* amorphous Zr–Ti–Al–O (18 at.% Zr, 8.7 at.% Ti, 8 at.% Al and 65.3 at.% O): ML-r2SCAN with HSE06's shift (remark: a learned potential made the glass; this method failed a lab check) estimated Tauc gap 4.39 eV
* amorphous La57Cu40Ge3 oxide: ML-r2SCAN with HSE06's shift (remark: a learned potential made the glass; this method failed a lab check) estimated Tauc gap 3.93 eV
* amorphous Ba–Hf–B–O (17 at.% Ba, 14.6 at.% Hf, 8.9 at.% B and 59.5 at.% O): ML-r2SCAN with HSE06's shift (remark: a learned potential made the glass; this method failed a lab check) estimated Tauc gap 5.45 eV
* amorphous Si54Y29Al17 oxynitride with 40% N: ML-r2SCAN with HSE06's shift (remark: a learned potential made the glass; this method failed a lab check) estimated Tauc gap 4.71 eV
* amorphous B–Hf–P–O (23.6 at.% B, 6.5 at.% Hf, 6.2 at.% P and 63.8 at.% O): ML-r2SCAN with HSE06's shift (remark: a learned potential made the glass; this method failed a lab check) estimated Tauc gap 6.62 eV
* amorphous Hf–Zr–Sr–O (18.4 at.% Hf, 11 at.% Zr, 6 at.% Sr and 64.7 at.% O): ML-r2SCAN with HSE06's shift (remark: a learned potential made the glass; this method failed a lab check) estimated Tauc gap 5.36 eV
* amorphous Ba–Zr–Ta–Al–O (15.1 at.% Ba, 15.5 at.% Zr, 5.3 at.% Ta, 1.9 at.% Al and 62.2 at.% O): ML-r2SCAN with HSE06's shift (remark: a learned potential made the glass; this method failed a lab check) estimated Tauc gap 5.23 eV
* amorphous Ga–B–Ta–O–N (30.9 at.% Ga, 11.8 at.% B, 2.7 at.% Ta, 21.8 at.% O and 32.7 at.% N): ML-r2SCAN with HSE06's shift (remark: a learned potential made the glass; this method failed a lab check) estimated Tauc gap 3.24 eV
* amorphous La–Bi–O (33.2 at.% La, 6.8 at.% Bi and 60 at.% O): ML-r2SCAN with HSE06's shift (remark: a learned potential made the glass; this method failed a lab check) estimated Tauc gap 3.59 eV
* amorphous Si–P–Nb–O (15.1 at.% Si, 9.2 at.% P, 6.5 at.% Nb and 69.3 at.% O): ML-r2SCAN with HSE06's shift (remark: a learned potential made the glass; this method failed a lab check) estimated Tauc gap 4.56 eV
* amorphous Hf48Zr34B18 oxide: ML-r2SCAN with HSE06's shift (remark: a learned potential made the glass; this method failed a lab check) estimated Tauc gap 5.30 eV
* amorphous GeSbSe (atomic ratio Ge:Sb:Se = 32:29:39): ML-r2SCAN with HSE06's shift (remark: a learned potential made the glass; this method failed a lab check) estimated Tauc gap 0.54 eV